Surrogate-model predictions

Compound	Space group	Case	Theory	Remark	Result
rutile tin dioxide	-	P_O–N_O center	ML-predicted DFT-HSE06	shallow levels aren't counted	transition level (4+/2+) above Ev 1.58 eV
alpha-Al2O3	R-3c	vacancy of Al next to interstitial Be	surrogate DFT-HSE06	shallow levels aren't counted	acceptor level (0/-) above Ev 1.44 eV
cubic indium oxide	-	Se_O–F_O center	ML-estimated DFT-HSE06	shallow levels aren't counted	transition level (5+/3+) above Ev 0.41 eV
gallium arsenide (GaAs)	-	W_Ga–C_Ga center	estimated DFT-HSE06	shallow levels aren't counted	donor level (+/0) above Ev 0.92 eV